Surrogate-model predictions

Within ML-r2SCAN+rVV10, MnIr(112) on indium germanate (110) (remark: this method failed a lab check: work of separation) is found to have a work of separation of 2 J/m².
Within ML-r2SCAN+rVV10, Fm-3m Ac(100) on Fm-3m YP(100) is found to have a work of separation of 1.5 J/m².